ML-r²SCAN gives a-Se₇₅Al₁₀P₈Si₇ (remark: a learned potential made the glass) a ΔE_f of -0.25 eV atom⁻¹. ML-r²SCAN gives the (110) facet of CoFe₂S₄ (space group Imma) an E_surf of 0.71 J/m². ML-r²SCAN+rVV10 predicts that amorphous Al44Hf28Si15Cu13 oxide (remark: a learned potential made the glass) has a density of 5.42 g/cm^3. ML-r²SCAN gives the (20-1) surface of Ba2BiNbO6 (space group C2/m) an E_surf of 0.64 J/m². ML-r²SCAN+rVV10 with HSE06 band edges predicts that the interface between AgMg(110) and rutile-structured TiO₂(101) has a φ_Bn of 0.37 eV. ML-r²SCAN predicts that Na₆Ca₃U₂O₁₂ (space group R-3m) has a compression modulus of 75 GPa. ML-r²SCAN predicts that the (111) surface of Mn4Ni15Sb (space group P4/mmm) has an electron work function of 4.54 eV. ML-r²SCAN gives BaZnBi2Se4O11 (space group P-1) an electronic dielectric permittivity ε_el (r2SCAN meta-GGA) of 4.03. ML-r²SCAN+rVV10 with HSE06 band edges gives tetragonal InGaP₂(112) [zincblende (110)] on top of tetragonal CaO₂(001), lattice match 2 an E_v(InGaP₂) - E_v(CaO₂) of 1.43 eV. ML-HSE06 predicts that amorphous Sb52La48 oxynitride with 8% N (remark: a learned potential made the glass) has an estimated bandgap energy with band tails included of 3.68 eV. ML-r²SCAN predicts that YAg3OF3I (space group P4/nmm) has a G of 21.8 GPa. ML-r²SCAN predicts that CeMg₂Ti₅InPd₆ (space group Pnma) (remark: without LO-TO splitting) has a top zone-centre optical mode of 299 cm-1. ML-r²SCAN+rVV10 with HSE06 band edges predicts that Zn_Cd in ordered Mg₀.₅Cd₀.₅Te (space group P3m1) (in the growth regime where the defect forms most readily) (remark: further charges may be stable) has a formation energy with the Fermi level at midgap of 0.10 eV. ML-r²SCAN predicts that the (001) facet of Pd₂B₃ (space group Cmcm) has an E_surf of 1.33 J/m². ML-r²SCAN predicts that amorphous SiO₂/HfO₂ with a dipole layer of B oxide (remark: a learned potential made the glass; this method failed a lab check; the HfO2 is largely crystalline) has a threshold voltage shift ΔV_th of -0.140 V. ML-r²SCAN predicts that Ca5Mg (space group Cmmm) has a G of 9.7 GPa.